Calculated results with some random noise added

* orthorhombic disilicon dinitride oxide, As_i migration, q = +1: approximate r2SCAN (remark: At the highest saddle the closed shell isn't the lowest electronic state; If the spin changes on the way, to 2 unpaired electrons, the barrier in r2SCAN could be as low as 0.53 eV; If the spin changes on the way, to 2 unpaired electrons, the barrier in HSE06 could be as low as 0.58 eV) migration barrier (along [0 0 1]) 0.71 eV
* rock salt magnesium oxide, Sb_i migration, q = -1: approximate r2SCAN migration barrier (in all three dimensions) 0.54 eV
* wurtzite zinc oxide, Br_i migration, q = -1: approximate r2SCAN migration barrier (in all three dimensions) 0.67 eV
* zinc blende gallium arsenide, Sn_i migration, q = +2: approximate r2SCAN migration barrier (in all three dimensions) 1.22 eV
* polar orthorhombic hafnium oxide, Ta_i migration, q = +5: approximate r2SCAN migration barrier (along [0 0 1]) 2.7 eV
* zinc blende ZnSe, vacancy-assisted diffusion of substitutional Sc on Zn sites, q = -1: approximate r2SCAN migration barrier (in all three dimensions) 1.38 eV